Task: estimate the ML-HSE06 result for a (010) slab of ordered SnSe₀.₅S₀.₅ (P1, triclinic) (from the bulk band edges).
Answer: E_vac − E_VBM 4.9 eV